Mn₅Ni₂Bi₄ (F4̄3m) | ML-r2SCAN | reflectance at 550 nm 49.8 %
laurionite-type Pb(OH)I | ML-r2SCAN | phonon free energy Fph(1000 K) -334 meV/atom